formula	symmetry	system	method	remark	result
HfCs2O3	Cmc21, #36	-	ML-DFT (r2SCAN)	-	formation energy -2.67 eV/atom
AlSb	P63mc, #186	-	ML-DFT (r2SCAN)	-	static dielectric constant 11.6
largely disordered CaCr on amorphous ZrO2 with 7 O/nm² between them	-	-	ML-DFT (r2SCAN)	a learned potential made the glass	unrelaxed work of separation 3.37 J/m²
H19C23I2ClO5	P3, #143	-	ML-r2SCAN+rVV10	-	formation energy -0.15 eV/atom
MgAl2Se4(0001) on Si(110)	-	-	ML-r2SCAN+rVV10 with HSE06 band edges	-	valence offset (film less substrate) -0.24 eV
WNi4/InGaAs2(001)	-	-	ML-r2SCAN with HSE06 band edges	this method failed a lab check	electron barrier 0.03 eV
Fe(110) coating on wurtzite-structured BeO(10−10)	-	-	ML-r2SCAN+rVV10	this method failed a lab check	work of separation 1.09 J/m²
BaRbSi2	Fd-3m, #227	(110) facet	ML-DFT (r2SCAN)	-	surface energy 0.38 J/m2
PbTiO3/SrSn0.5Zr0.5O3 heterostructure (substrate: NaNbO3(001))	-	-	an ML model of a dielectric-dependent hybrid with spin–orbit coupling	this method failed a lab check	electron barrier from the first layer into the second 2.76 eV
Rh3Ir2In4Zn16Mg8	P-6, #174	-	ML-DFT (r2SCAN)	-	predicted band gap 0.00 eV
Ag(111)/Na3OCl(100) stack	-	-	ML-r2SCAN+rVV10 with HSE06 band edges	this method failed a lab check	electron barrier 1.12 eV
double-layer PdO2	-	-	ML-r2SCAN+rVV10	this method failed a lab check	work of separation 0.384 J/m²
melt-quenched amorphous (Y2O3)0.408(SiO2)0.592	-	-	ML-r2SCAN with HSE06's shift	a learned potential made the glass; this method failed a lab check	predicted Tauc gap 6.11 eV
Ga0.875In0.125As/Al0.75In0.25As heterostructure (substrate: In0.875Al0.125As(001))	-	-	ML-HSE06 with spin–orbit coupling	this method failed a lab check	electron barrier from the first layer into the second 0.77 eV
CoMnFeS4	Imma	-	ML-r2SCAN, quasi-harmonic to first order	-	mean linear thermal expansion at 300 K by r2SCAN 10.2 10⁻⁶/K
SrK2V4O12	P4/nbm	K and Sr on each other's sites, charge: 0	ML-DFT (r2SCAN)	-	energy to exchange two nearby atoms 1.27 eV
SrTeSe2	Cmc21, #36	-	ML-hybrid DFT (HSE06)	-	electronic permittivity 9.6
a-Si0.6Tb0.4O1.8–1L MoTe2 interface	-	-	ML-r2SCAN with hybrid band edges	a learned potential made the glass; this method failed a lab check; 4f levels left out	electron barrier 2.23 eV
ZrGe/SiGe(110)	-	-	ML-DFT (r2SCAN)	-	interface energy 1.11 J/m²
Sn12Ge11TeO48	P2/m	-	ML-DFT (r2SCAN)	-	predicted band gap 0.69 eV
Hg3AuBO5	P2, #3	-	ML-r2SCAN+rVV10	-	predicted band gap 1.20 eV
GaSCl	P-3m1	-	ML-r2SCAN+D4	-	bulk modulus 23.4 GPa
Be2B2O5	P21	-	ML-r2SCAN+rVV10	-	predicted band gap 7.71 eV
CaMg2/AlGaSb2(001)	-	-	ML-DFT (r2SCAN)	-	interface energy -0.85 J/m²